| Formula | Symmetry | Case | Method | Remark | Result |
|---|---|---|---|---|---|
| Y4GeSe3 | I4/mmm | - | ML-r2SCAN | - | enthalpy of formation -1.89 eV per atom |
| Fe4CoGa2 | R3m | (0001) surface | ML-r2SCAN | - | E_surf 1.80 J m⁻² |
| Fe2As3Se | P-3m1 | neutral Se vacancy, Se-rich | ML-r2SCAN+rVV10 | - | E_f 2.57 eV |
| La2Rh3NiSi4 | P-4m2 | - | ML-r2SCAN | - | modulus of rigidity (G) 51 GPa |
| tetragonal ClI2InLi2 | I4cm, #108 | - | ML-G0W0 with spin-orbit coupling | - | estimated band gap Eg 3.74 eV |
| zirconium silicon telluride/monolayer indium monoselenide | - | - | ML-r2SCAN+rVV10 with HSE06 band edges | this method failed a lab check | Schottky barrier Φn 0.86 eV |
| stack of two PbBi2Te2S2 monolayers | - | - | ML-r2SCAN+rVV10 | this method failed a lab check | interlayer separation energy 0.291 J m⁻² |
| orthorhombic Si2ON2 (disilicon dinitride oxide) | Cmc21, #36 | C_O defect | ML-r2SCAN with HSE06 band edges | further charges may be stable | ε(0/+) − Ev 0.65 eV |
| a-Si0.68Sr0.32O0.52N0.78 | - | - | ML-r2SCAN+rVV10 | a learned potential made the glass | E_form -1.96 eV per atom |
| R-3m PdCoO2(01-12) on Fm-3m Cu(110), fit 4 | - | - | ML-r2SCAN+rVV10 | this method failed a lab check | work of interfacial separation 2.12 J m⁻² |
| Sr2Ga5Ge3 | P-4m2 | - | ML-r2SCAN | - | incompressibility 58 GPa |
| a-SnO2-WO3-Ga2O3 (molar ratio 68.8:27.1:4.2) | - | - | ML-r2SCAN+rVV10 | a learned potential made the glass | mass per unit volume 6.42 g/cm3 |
| trigonal La3Sc3N8 (lanthanum scandium nitride) | P3121, #152 | - | ML-r2SCAN+rVV10 | - | estimated band gap Eg 0.23 eV |
| Fm-3m Al(110) on P-3m1 Pr2O2S(0001) | - | - | ML-r2SCAN+rVV10 with HSE06 band edges | this method failed a lab check; 4f levels left out | Schottky barrier Φn 0.73 eV |
| cubic strontium titanate (100)/orthorhombic osmium diphosphide (101) stack | - | - | ML-r2SCAN+rVV10 with HSE06 band edges | - | VBM of the film relative to the substrate -2.36 eV |
| triclinic La2HfRuO6 (lanthanum hafnium ruthenium oxide) | P1, #1 | (01-1) face, from the bulk band edges | ML-HSE06 | - | IP 4.42 eV |